| Compound | Space group | Functional | Remark | Result |
|---|---|---|---|---|
| rock-salt LiI(111)/cation-ordered rock-salt Li$_{3}$NbO$_{4}$(100) | - | ML-r2SCAN+rVV10 with HSE06 band edges | - | valence offset (film less substrate) 2.25 eV |
| Pb$_{0.5}$Sr$_{0.5}$SnO$_{3}$–SrHf$_{0.75}$Zr$_{0.25}$O$_{3}$ heterointerface on SrTiO$_{3}$(001) | - | an ML model of a dielectric-dependent hybrid with spin–orbit coupling | this method failed a lab check | hole barrier from the first layer into the second 1.04 eV |
| (1 0 0)-oriented BiTi$_{7}$Si$_{8}$O$_{28}$ surface | P4/mnc, No. 128 | an ML model of the study of adsorption in HSE06 (starting from r2SCAN's structures) | - | adsorption energy of H2O by HSE06 -1.11 eV |
| Cr$_{4}$NbW$_{2}$O$_{14}$ | P4$_{2}$nm, No. 102 | ML-HSE06, on the structure from r2SCAN+U | - | electronic permittivity 5.88 |